Machine-learning estimates, not calculations

When F_Si–V_Si pair in the +1 charge state in 4H-SiC is calculated with surrogate HSE06, the migration barrier is 6.97 eV.

When interstitial Ta atoms with charge +2 in θ-Al2O3 is calculated with ML-estimated r2SCAN, the hopping barrier for long-range diffusion is 1.38 eV.

When arsenic migration by the vacancy mechanism in Sc2O3 (space group Ia-3) (bixbyite, on Sc's site, paired with a vacancy of Sc, charge -1) is calculated with ML-predicted HSE06, the migration energy is 2.56 eV.